Machine-learning estimates, not calculations

| Compound | Symmetry | Case | Functional | Remark | Result |
|---|---|---|---|---|---|
| zinc-blende ZnS | F-43m | substitutional P on the Zn sublattice beside Ge replacing a Zn atom | estimated HSE06 | shallow levels aren't counted | transition level for +1/-1 relative to the VBM 2.3 eV |
| α-Al2O3 | - | nearest-neighbor pair of substitutional scandium on the aluminum sublattice and nitrogen substituting for oxygen | ML-predicted HSE06 | shallow levels aren't counted | ε(+1/0) above the valence band maximum 1.56 eV |
| cubic BN | - | Pt atom at an interstitial site in charge state +2 | surrogate r2SCAN | - | long-range migration barrier 2.31 eV |
| bixbyite In2O3 | - | nearest-neighbor pair of a Sc_In substitution and Mo on the In site | surrogate HSE06 | - | equilibrium binding energy at mid-gap 0.15 eV |
| baddeleyite-type HfO2 | - | nearest-neighbour pair of Mn at a site normally held by Hf and the Ta_Hf substitutional defect | ML-estimated HSE06 | shallow levels aren't counted | ε(-2/-3) referenced to the valence band edge 5.26 eV |
| zinc-blende InP | F-43m | P on In's site next to Sr on In's site | surrogate HSE06 | shallow levels aren't counted | +1/0 level relative to the VBM 1.27 eV |
| β-Ga2O3 | C2/m | F-on-O substitution with I occupying one O site as its nearest neighbour | ML-predicted HSE06 | shallow levels aren't counted | position of the +4/+3 level above the VBM 0.27 eV |
| α-quartz SiO2 | - | nearest-neighbor pair of the O vacancy and Y replacing a Si atom | estimated HSE06 | shallow levels aren't counted | +2/+1 ionization level above the VBM 0.04 eV |